Surrogate-model predictions

- Pm-3m BaMoO3(100) with a P6_3/mmc magnesium(0001) overlayer: ML-r2SCAN+rVV10 work of separation W_sep 1.61 J/m2
- I4/mcm W5Si3(100) on I4/m Nb4N5(001): ML-r2SCAN+rVV10 work of separation W_sep 2.31 J/m2
- Pmmn Cu3Al(021) on Pm-3m Ti3AlN(100): ML-r2SCAN+rVV10 work of separation W_sep 3.01 J/m2
- Pbam Y4C5(010) on C2/m CoGe(100): ML-r2SCAN+rVV10 work of separation W_sep 3.12 J/m2
- R-3c indium fluoride (01-12) with a Pm-3m FeNi3(110) overlayer: ML-r2SCAN+rVV10 (remark: this method failed a lab check: work of separation) work of separation W_sep 1.35 J/m2
- R3m NiS(11-20) on P63/mmc MoSe2(0001): ML-r2SCAN+rVV10 (remark: this method failed a lab check: work of separation) work of separation W_sep 0.39 J/m2
- Pm-3m cesium chloride (110) with a Pm-3m HfIr3(110) overlayer: ML-r2SCAN+rVV10 (remark: this method failed a lab check: work of separation) work of separation W_sep 1.22 J/m2
- Fm-3m tantalum carbide (100) with a P6_3/mmc niobium gallium carbide (0001) overlayer: ML-r2SCAN+rVV10 work of separation W_sep 3.92 J/m2
- Cmm2 V2MoO8(010) with a Pm-3m thorium monotelluride (110) overlayer: ML-r2SCAN+rVV10 (remark: this method failed a lab check: work of separation) work of separation W_sep 4.27 J/m2
- Fm-3m VN(100) on I4/mmm CaO2(001): ML-r2SCAN+rVV10 (remark: this method failed a lab check: work of separation) work of separation W_sep 0.67 J/m2
- Cmcm zirconium disilicide (021) with a Fm-3m hafnium carbide (100) overlayer: ML-r2SCAN+rVV10 work of separation W_sep 2.08 J/m2
- I-42d copper indium diselenide (110) with a P2_1/m zirconium tritelluride (001) overlayer: ML-r2SCAN+rVV10 (remark: this method failed a lab check: work of separation) work of separation W_sep 0.38 J/m2
- F-43m aluminum phosphide (111)A with a P6_3/mmc AlTi4N3(0001) overlayer: ML-r2SCAN+rVV10 (remark: this method failed a lab check: work of separation) work of separation W_sep 3.04 J/m2
- P63/mcm Y5Ge3(0001) on R-3c Al2O3(0001): ML-r2SCAN+rVV10 (remark: this method failed a lab check: work of separation) work of separation W_sep 2.78 J/m2
- Fm-3m cadmium fluoride (110) with a Pnma BaCu2S2(100) overlayer: ML-r2SCAN+rVV10 work of separation W_sep 1.46 J/m2
- I-42d zinc tin arsenide (110) with a Pnnm platinum digermanide (110) overlayer: ML-r2SCAN+rVV10 (remark: this method failed a lab check: work of separation) work of separation W_sep 0.92 J/m2
- Cmc2_1 disilicon dinitride oxide (110) with a F-43m gallium phosphide (110) overlayer: ML-r2SCAN+rVV10 work of separation W_sep 1 J/m2
- P4_2/mnm germanium dioxide (100) with a P6_3/mmc Ti2AlN(10-10) overlayer: ML-r2SCAN+rVV10 (remark: this method failed a lab check: work of separation) work of separation W_sep 2.34 J/m2
- Pm-3m ScPt3(100) with a P6_322 nickel nitride (10-11) overlayer: ML-r2SCAN+rVV10 work of separation W_sep 4.08 J/m2
- R-3m yttrium oxyfluoride (0001) with a P6_3/mmc sodium phosphide (10-10) overlayer: ML-r2SCAN+rVV10 work of separation W_sep 0.31 J/m2
- P-3m1 GST(0001) with a P6_3/mmc niobium gallium carbide (0001) overlayer: ML-r2SCAN+rVV10 (remark: this method failed a lab check: work of separation) work of separation W_sep 2.5 J/m2
- I4/mmm ZrH2(112) on Fm-3m Ag(100): ML-r2SCAN+rVV10 work of separation W_sep 1.94 J/m2
- rhenium(0001)/polar orthorhombic hafnia-type zirconia(210): ML-r2SCAN+rVV10 (remark: this method failed a lab check: a work of adhesion's change between two substrates) work of separation W_sep 1.78 J/m2
- P-1 In4Sn3O12(001) with an I4/mmm molybdenum disilicide (101) overlayer: ML-r2SCAN+rVV10 (remark: this method failed a lab check: work of separation) work of separation W_sep 2.8 J/m2